Surrogate-model predictions

Task: estimate the ML-estimated r2SCAN+rVV10 result for ZrN (100) (Fm$\bar{3}$m)/K (100) (Im$\bar{3}$m).
Answer: work per unit area to separate the interface into two free surfaces 0.46 J m-2

Task: estimate the ML-estimated r2SCAN+rVV10 result for ZnWO$_{4}$ (010) with a Pt$_{3}$Sn (111) overlayer (remark: this method failed a lab check: a work of adhesion's change between two substrates).
Answer: reversible work per unit area to separate the interface into two free surfaces 0.74 J m-2

Task: estimate the ML-estimated r2SCAN+rVV10 result for Hf$_{5}$Al$_{3}$N (10$\bar{1}$0) (P6$_{3}$/mcm)/Pd$_{4}$Se (100) (P$\bar{4}$2$_{1}$c).
Answer: work per unit area to separate the interface into two free surfaces 4.77 J m-2

Q: What does ML-estimated r2SCAN+rVV10 give for ZrSiO$_{4}$ (101) with a Sr (111) overlayer (remark: this method failed a lab check: a work of adhesion's change between two substrates)?
A: The reversible work per unit area to separate the interface into two free surfaces is 1.4 J m-2.

Task: estimate the ML-estimated r2SCAN+rVV10 result for IrGe (001) (Pnma)/SrH$_{2}$ (100) (Pnma) (remark: this method failed a lab check: work of separation).
Answer: work per unit area to separate the interface into two free surfaces 1.47 J m-2

Task: estimate the ML-estimated r2SCAN+rVV10 result for Pb(001) on Nb2C(01−12) (anti-CdI2 structure) (remark: this method has passed no lab check, and failed one on pairs that react).
Answer: reversible work per unit area to separate the interface into two free surfaces 2.15 J m-2

Q: What does ML-estimated r2SCAN+rVV10 give for HfIr$_{3}$ (111) (Pm$\bar{3}$m)/SrCaGe (001) (Pnma) (remark: this method failed a lab check: work of separation)?
A: The work per unit area to separate the interface into two free surfaces is 2.37 J m-2.

Task: estimate the ML-estimated r2SCAN+rVV10 result for TiIr$_{3}$ (110) (Pm$\bar{3}$m)/GaAs (110) (F$\bar{4}$3m) (remark: this method failed a lab check: work of separation).
Answer: work per unit area to separate the interface into two free surfaces 3.33 J m-2

Task: estimate the ML-estimated r2SCAN+rVV10 result for ScF$_{3}$ (100) (Pm$\bar{3}$m)/SiSe$_{2}$ (110) (Ibam).
Answer: work per unit area to separate the interface into two free surfaces 0.28 J m-2

Q: What does ML-estimated r2SCAN+rVV10 give for YSi$_{2}$ (001) (I4$_{1}$/amd)/Nb$_{4}$AlC$_{3}$ (0001) (P6$_{3}$/mmc)?
A: The work per unit area to separate the interface into two free surfaces is 4.05 J m-2.

Task: estimate the ML-estimated r2SCAN+rVV10 result for NbAu$_{2}$ (10$\bar{1}$0) (P6/mmm)/Ta$_{2}$N (11$\bar{2}$$\bar{1}$) (P$\bar{3}$1m).
Answer: work per unit area to separate the interface into two free surfaces 4.72 J m-2

Q: What does ML-estimated r2SCAN+rVV10 give for ZrSi (111) (Cmcm)/MgGeP$_{2}$ (110) (I$\bar{4}$2d) (remark: this method failed a lab check: work of separation)?
A: The work per unit area to separate the interface into two free surfaces is 1.73 J m-2.